Approximate values from a learned model.

YRbS$_2$ in R$\bar{3}$m, #166, barium substituting for rubidium, at the allowed chemical potentials that minimize its formation energy by ML-r2SCAN+rVV10 with HSE06 band edges (remark: further charges may be stable) => formation energy for E$_F$ in the middle of the band gap -0.91 eV
AlRbGeS$_3$ in P2$_1$/m, #11, arsenic substituting for germanium, at the allowed chemical potentials that minimize its formation energy by ML-r2SCAN with HSE06 band edges (remark: further charges may be stable) => formation energy for E$_F$ in the middle of the band gap 1.22 eV
Rb$_9$Si$_6$Po$_9$Ru$_2$ in Pnma, #62, hydrogen in an interstitial position by an ML model of the study of a defect (r2SCAN+rVV10, against HSE06's band edges) (remark: further charges may be stable) => mid-gap defect formation energy in the most favourable chemical-potential limit 1.16 eV
NiSiP2 in Pna21, interstitial P, in the growth that favours it most by ML-r2SCAN with HSE06 band edges (remark: further charges may be stable) => formation energy for E$_F$ in the middle of the band gap 2.69 eV
CdZnSi$_2$P$_4$ in I$\bar{4}$, #82, dysprosium substituting for cadmium, at the allowed chemical potentials that minimize its formation energy by ML-r2SCAN with HSE06 band edges (remark: further charges may be stable) => formation energy for E$_F$ in the middle of the band gap 1.74 eV
Bi$_6$In$_2$Te$_8$SeS$_3$ in P6$_3$mc, #186, tellurium-on-bismuth antisite, at the allowed chemical potentials that minimize its formation energy by ML-r2SCAN with HSE06 band edges (remark: further charges may be stable) => formation energy for E$_F$ in the middle of the band gap 0.46 eV
HgCdBe2Te4 in I-4, interstitial H by an ML model of the study of a defect (r2SCAN, against HSE06's band edges) (remark: further charges may be stable) => mid-gap defect formation energy in the most favourable chemical-potential limit 1.94 eV
Sn$_2$Ca$_3$Sr in Pmc2$_1$, #26, neodymium substituting for strontium, at the allowed chemical potentials that minimize its formation energy by ML-r2SCAN with HSE06 band edges (remark: further charges may be stable) => formation energy for E$_F$ in the middle of the band gap -0.01 eV